Rough figures, taken from calculations and perturbed at random

c-BN, H interstitial adjacent to N-site C / approximate HSE06 / binding energy (positive if they attract) (C_N(-1) + H_i(-1) → C_N–H_i(-2)) -0.95 eV
zinc-blende InP, Be hopping between interstitial positions, doubly positive / approximate HSE06 / migration barrier (in all three dimensions) 1.45 eV
HfO2 [Pca21], C on O's site next to Si on Hf's site / approximate HSE06 (remark: some electrons of C_O–Si_Hf(-4) may be the host's own) / binding energy (positive if they attract) (Fermi level at the conduction band's bottom) -0.07 eV
beta-Ga₂O₃ [C2/m, No. 12], Ga-site Ge adjacent to Ga-site Be / approximate HSE06 / binding energy (positive if they attract) (Be_Ga(-1) + Ge_Ga(+1) → Be_Ga–Ge_Ga(0)) 0.05 eV
α-quartz SiO₂ [P3₂21, No. 154], Cu interstitial adjacent to Si-site C / approximate HSE06 (remark: C_Si–Cu_i(-2) can rearrange into a lower defect; the host may rearrange around C_Si–Cu_i(-2); some electrons of C_Si–Cu_i(-2) may be the host's own; C_Si–Cu_i(-3) can rearrange into a lower defect; the host may rearrange around C_Si–Cu_i(-3); some electrons of C_Si–Cu_i(-3) may be the host's own; C_Si–Cu_i(-3) may not be converged; C_Si–Cu_i can rearrange into a lower defect) / transition level above valence band (-2/-3) 7.33 eV
rutile SnO2 [P42/mnm], N on O's site next to interstitial H / approximate HSE06 / binding energy (positive if they attract) (N_O(+1) + H_i(+1) → N_O–H_i(+2)) 0.11 eV
2H-WS₂, S-site vacancy adjacent to W-site Nb / approximate HSE06 / binding energy (positive if they attract) (Fermi level at mid-gap) -0.07 eV
4H-SiC, Si-on-C antisite defect adjacent to C-site S / approximate HSE06 / transition level above valence band (+1/0) 2.69 eV